Every entry in this file is a machine-learned estimate of what the listed functional would return, not a calculated or measured result. Some random noise has been added.

The value we adopt for the ML-DFT-r2SCAN segregation energy per dopant atom of substitutional Zn placed at the TaC-on-SiGe(110) interface (remark: an idealized interface) is about -0.6 eV.
ML-DFT-HSE06 predicts the incremental binding energy (separate cluster and interstitial minus the combined complex, all neutral) for the complex formed when interstitial B joins the vacancy-dopant cluster Zn3V in diamond-cubic Ge (Fd$\bar{3}$m, cubic) to be about 2.92 eV.
For the interface between Ti(0001) and rock salt-type ScN(001) containing 0.60 ML of F (remark: not checked against measurements), the ML-DFT-r2SCAN relaxed work of separation is about 1.5 J/m2.
As for Er on Si(110) with the Ti_i defect at the interface (remark: an idealized interface), the dopant segregation energy (best interface site relative to the semiconductor interior, negative if the interface is preferred) with ML-DFT-r2SCAN comes out at -1.85 eV.
The ML-DFT-HSE06 prediction for the pair binding energy for neutral defects (positive = bound) of a substitutional platinum impurity paired with an interstitial ruthenium atom (Pt(Ge)–Ruᵢ) in α-germanium is about 1.76 eV.
ML-DFT-r2SCAN | substitutional Se at the boundary between SiGe(110) and a film of Fe3Si (remark: an idealized interface) | interface segregation energy | -2.4 eV
Result for ZrO2(101) (tetragonal zirconia type) covered first with 11.7 atoms/nm² of H and then with Ta(110) (remark: this method failed a lab check: a work of adhesion's change between two substrates), ML-r2SCAN+rVV10 level, work of separation after relaxation: about 1.0 J/m2.
Within ML-DFT-HSE06, the binding energy (positive if they attract) (between neutral defects) for a complex of an oxygen vacancy and molybdenum replacing silicon in hafnium orthosilicate (HfSiO4) (I4_1/amd) comes to 3.6 eV.
The ML-DFT-HSE06 value of the pair binding energy (neutral defects, positive = bound) for the complex formed by gold substituting for yttrium and an yttrium vacancy defect (Au(Y)–Vac(Y)) in C-type Y2O3 is 1.0 eV.
At the ML-r2SCAN+rVV10 level, the relaxed work of separation for Au(001) deposited over 6.5e14 atoms/cm² of Cl on rock salt-type NaCl(001) (remark: this method failed a lab check: a work of adhesion's change between two substrates) is 0.5 J/m2.
At the ML-DFT-r2SCAN level, the work of separation (relaxed, with the impurity staying on whichever surface gives the lower energy) for the Pd(001)/W-ended CuAl2-type W2B(001) interface after the addition of an amount of Zr equivalent to 1/3 ML (remark: not checked against measurements) is 3.8 J/m2.
